Estimated by a model fitted to DFT

ferroelectric orthorhombic HfO2, C-for-O substitution complexed with a W-for-Hf substitution; ML-estimated HSE06; association energy for C_{O}[-2] + W_{Hf}[-2] -> (C_{O}-W_{Hf})[-4] (isolated defects minus complex): 0.16 eV